Surrogate-model predictions

{"compound": "MgH2(100) covered by KAuO2(010)", "method": "ML-r2SCAN+rVV10", "work of separation per unit area [J m⁻²]": 0.1}
{"compound": "PtP2(110) covered by LaInO3(001)", "method": "ML-r2SCAN+rVV10", "work of separation per unit area [J m⁻²]": 1.6}
{"compound": "Fm-3m PaAs(100) on C2/m CuAl(11-2)", "method": "ML-r2SCAN+rVV10", "work of separation per unit area [J m⁻²]": 1.9}
{"compound": "HfTe2(0001) covered by Cu3Au(111)", "method": "ML-r2SCAN+rVV10", "work of separation per unit area [J m⁻²]": 0.9}
{"compound": "Ti(10-10) covered by RuAl(100)", "method": "ML-r2SCAN+rVV10", "work of separation per unit area [J m⁻²]": 7.3}
{"compound": "Pd2Si(10−11) covered by Al(001)", "method": "ML-r2SCAN+rVV10", "remark": "this method has passed no lab check, and failed one on pairs that react", "interface separation energy [J m⁻²]": 2.8}
{"compound": "P63/mmc Nd(0001) on Cmcm BaPd(010)", "method": "ML-r2SCAN+rVV10", "work of separation per unit area [J m⁻²]": 1.2}
{"compound": "P-3m1 Co2AlSi2(11-20) on Pm-3n V3Si(100)", "method": "ML-r2SCAN+rVV10", "work of separation per unit area [J m⁻²]": 4.2}
{"compound": "YF3(010) covered by InOF(101)", "method": "ML-r2SCAN+rVV10", "work of separation per unit area [J m⁻²]": 1.3}
{"compound": "CaNb2O4(010) covered by Ti2O(0001)", "method": "ML-r2SCAN+rVV10", "remark": "this method failed a lab check: work of separation", "work of separation per unit area [J m⁻²]": 1.9}
{"compound": "YPO4(100) covered by ScPtSb(110)", "method": "ML-r2SCAN+rVV10", "work of separation per unit area [J m⁻²]": 1.3}
{"compound": "AlInP2(112) [zincblende (110)] covered by WSe2(0001)", "method": "ML-r2SCAN+rVV10", "work of separation per unit area [J m⁻²]": 0.3}
{"compound": "V2B3(010) covered by Mg(10-11)", "method": "ML-r2SCAN+rVV10", "work of separation per unit area [J m⁻²]": 3.2}
{"compound": "BaF2(110) covered by TiN(100)", "method": "ML-r2SCAN+rVV10", "remark": "this method failed a lab check: work of separation", "work of separation per unit area [J m⁻²]": 0.6}
{"compound": "Pbca PdSe2(001) on Pnma LaYO3(001)", "method": "ML-r2SCAN+rVV10", "work of separation per unit area [J m⁻²]": 0.7}
{"compound": "I4/mmm Ba2ZnN2(001) on Ima2 Sr2In2O5(100)", "method": "ML-r2SCAN+rVV10", "work of separation per unit area [J m⁻²]": 2.1}
{"compound": "TiH2(112) covered by CoSn2(100)", "method": "ML-r2SCAN+rVV10", "work of separation per unit area [J m⁻²]": 1.6}
{"compound": "P3121 IrGe4(10-10) on Pm-3m CoAl(100)", "method": "ML-r2SCAN+rVV10", "work of separation per unit area [J m⁻²]": 4.4}
{"compound": "PtSb(10-11) covered by ThTe(110)", "method": "ML-r2SCAN+rVV10", "work of separation per unit area [J m⁻²]": 2.5}
{"compound": "Ga(111) covered by Cu2GeTe3(010)", "method": "ML-r2SCAN+rVV10", "work of separation per unit area [J m⁻²]": 0.9}
{"compound": "I-42d ZnSnP2(110) on I4mm BaSrTi2O6(100) [perovskite (110)]", "method": "ML-r2SCAN+rVV10", "work of separation per unit area [J m⁻²]": 0.9}
{"compound": "SmSF(001) covered by NiGe(011)", "method": "ML-r2SCAN+rVV10", "remark": "this method failed a lab check: work of separation", "work of separation per unit area [J m⁻²]": 0.9}
{"compound": "B-ended VB2(0001) covered by Ca(001)", "method": "ML-r2SCAN+rVV10", "remark": "this method has passed no lab check, and failed one on pairs that react", "interface separation energy [J m⁻²]": 3}
{"compound": "In(001) covered by Rh2P(110)", "method": "ML-r2SCAN+rVV10", "work of separation per unit area [J m⁻²]": 2.5}